Estimates for ideal, clean interfaces

[ML-predicted r2SCAN+rVV10] cubic ScPd3(100)/tetragonal Sn(110): work of separation = 2.92 J/m²